Estimates for ideal, clean interfaces

a Ti3AlC (111)/LaPd3 (111) stack was studied in ML-estimated r2SCAN+rVV10, where its work per unit area to separate the interface into two free surfaces equals 3.33 J/m2. Within ML-estimated r2SCAN+rVV10, an YSe (100)/NdSb (100) stack is found to have a work per unit area to separate the interface into two free surfaces of 0.7 J/m2. Within ML-estimated r2SCAN+rVV10, a cubic GeTe (110)/AlInAs2 (112) [zincblende (110)] stack is found to have a work per unit area to separate the interface into two free surfaces of 0.77 J/m2. Within ML-estimated r2SCAN+rVV10, Fm-3m Al(110) on Ia-3 La2O3(110) (remark: this method failed a lab check: work of separation) is found to have a work per unit area to separate the interface into two free surfaces of 1.58 J/m2. a LaS (100)/RuTe2 (100) stack was studied in ML-estimated r2SCAN+rVV10 (remark: this method failed a lab check: work of separation), where its work per unit area to separate the interface into two free surfaces equals 1.4 J/m2. Within ML-estimated r2SCAN+rVV10, a Gd3BiO3 (100)/PdS2 (001) stack is found to have a work per unit area to separate the interface into two free surfaces of 1.15 J/m2. Within ML-estimated r2SCAN+rVV10, P6/mmm LaGa2(10-11) on Fm-3m Pt(110) is found to have a work per unit area to separate the interface into two free surfaces of 4.37 J/m2. Within ML-estimated r2SCAN+rVV10, Pm-3m SrHg(100) on Pm-3m CsAu(110) (remark: this method failed a lab check: work of separation) is found to have a work per unit area to separate the interface into two free surfaces of 0.88 J/m2. Within ML-estimated r2SCAN+rVV10, a hexagonal NbN (10-12)/Mo3B2 (110) stack is found to have a work per unit area to separate the interface into two free surfaces of 4.71 J/m2. a Ta2GaC (0001)/hexagonal MoTe2 (0001) stack was studied in ML-estimated r2SCAN+rVV10 (remark: this method failed a lab check: work of separation), where its work per unit area to separate the interface into two free surfaces equals 1.68 J/m2. Pm-3m NdHg(110) on Pnma Ni2Ge(100) was studied in ML-estimated r2SCAN+rVV10, where its work per unit area to separate the interface into two free surfaces equals 2.58 J/m2. an As2O5 (110)/Si2N2O (010) stack was studied in ML-estimated r2SCAN+rVV10, where its work per unit area to separate the interface into two free surfaces equals 2.03 J/m2. a Pd (111)/Mo3B2 (110) stack was studied in ML-estimated r2SCAN+rVV10, where its work per unit area to separate the interface into two free surfaces equals 5.12 J/m2. Within ML-estimated r2SCAN+rVV10, I4/mmm Sr2ZnN2(001) on P42/nmc ZrO2(100) is found to have a work per unit area to separate the interface into two free surfaces of 0.98 J/m2. Within ML-estimated r2SCAN+rVV10, a Co (0001) coating on CeO2 (110) (remark: this method failed a lab check: a work of adhesion's change between two substrates) is found to have a reversible work per unit area to separate the interface into two free surfaces of 1.61 J/m2. a Ti2AlN (0001)/NaTmS2 (10-14) stack was studied in ML-estimated r2SCAN+rVV10 (remark: this method failed a lab check: work of separation), where its work per unit area to separate the interface into two free surfaces equals 2.06 J/m2.